# Machine-learning estimates for possibly hypothetical materials

Calculations on ScCsSi2Se5 (R-3m) with ML-HSE06 with spin-orbit coupling where it matters, averaged at 300 K, over all directions yield an average hole effective mass (HSE06) of 1.1 m_e.
With ML-DFT (r2SCAN), we obtain for TiLaSbO6 (P-1) a hole effective mass of 5 m_e.
Calculations on CaMn2O10As2 (Fddd) with ML-r2SCAN+U yield a hole effective mass of 2.6 m_e.
Calculations on ScZnKS3 (Imm2) with ML-DFT (r2SCAN) yield a hole effective mass of 0.8 m_e.
Calculations on ZrMgSe2 (P63/mmc) with ML-r2SCAN+rVV10 yield a hole effective mass of 0.4 m_e.
Calculations on BeLi2Cl4 (Fddd) with ML-DFT (r2SCAN) yield a hole effective mass of 2.6 m_e.
Calculations on HfTl2P2W2S12 (Cm) with ML-r2SCAN+rVV10 yield a hole effective mass of 2.7 m_e.
With ML-DFT (r2SCAN), we obtain for CaOHF (Cm) a hole effective mass of 4 m_e.
With ML-DFT (r2SCAN), we obtain for In2Al2Eu2CsF19 (Cmmm) a hole effective mass of 30 m_e.
Calculations on Ta2O4(CO3) (Pm) with ML-DFT (r2SCAN) yield a hole effective mass of 3 m_e.
With ML-DFT (r2SCAN), we obtain for NbCaAsO6 (P-31c) a hole effective mass of 6 m_e.
With ML-r2SCAN+rVV10, we obtain for In2BaSe4 (Cmcm) a hole effective mass of 1.0 m_e.
Calculations on ZrSr2F8 (I-42m) with ML-DFT (r2SCAN) yield a hole effective mass of 11 m_e.
Calculations on Ac2GeS5 (P21/c) with ML-DFT (r2SCAN) yield a hole effective mass of 1.5 m_e.
With ML-DFT (r2SCAN), we obtain for Fe2Al2Sc2O9 (C2/c) a hole effective mass of 5 m_e.
With ML-r2SCAN+rVV10, without spin-orbit coupling, averaged at 300 K, over all directions, we obtain for AlInRaS4 (P4/nbm) a ⟨m_h*⟩ of 1.4 m_e.
With ML-DFT (r2SCAN), we obtain for CdMg2CaSe4 (C2/c) a hole effective mass of 0.9 m_e.
Calculations on In6Ca2SrO12 (P2) with ML-DFT (r2SCAN) yield a hole effective mass of 4 m_e.
Calculations on FeYRa2O6 (Fm-3m) with ML-r2SCAN+U yield a hole effective mass of 2.8 m_e.
Calculations on Co3TlO6 (C2/m) with ML-r2SCAN+U yield a hole effective mass of 3.0 m_e.
Calculations on HgLi2SiTe2S2 (C2) with ML-DFT (r2SCAN) yield a hole effective mass of 0.8 m_e.
With ML-r2SCAN+rVV10, we obtain for C15H9F5N2O2 (P-1) a hole effective mass of 10 m_e.
With ML-r2SCAN+rVV10, we obtain for SnRb2Br4F2 (C2/m) a hole effective mass of 1.6 m_e.
With ML-r2SCAN+U, we obtain for MnO5Se (Cm) a hole effective mass of 3.1 m_e.
With ML-HSE06 with spin-orbit coupling where it matters, averaged at 300 K, over all directions, we obtain for Ti2ZnBaN4 (P4/nmm) an average hole effective mass (HSE06) of 0.9 m_e.
With ML-DFT (r2SCAN), we obtain for Ba2CuScS4 (P21/m) a hole effective mass of 1.1 m_e.
Calculations on Mg6Zn9Cd5Bi5Sb35 (Cm) with ML-r2SCAN+rVV10 yield a hole effective mass of 0.4 m_e.
With ML-DFT (r2SCAN), we obtain for Mo4ThLi4O16 (I41/a) a hole effective mass of 13 m_e.
Calculations on YGeTe3 (P-31m) with ML-DFT (r2SCAN) yield a hole effective mass of 0.7 m_e.
Calculations on PbSrCs2F6 (Fm-3m) with ML-DFT (r2SCAN) yield a hole effective mass of 1.6 m_e.
Calculations on ReZr3Li2Ba4F26 (P-1) with ML-DFT (r2SCAN) yield a hole effective mass of 48 m_e.
Calculations on MnNa4P2Se2S6 (P6322) with ML-DFT (r2SCAN) yield a hole effective mass of 6 m_e.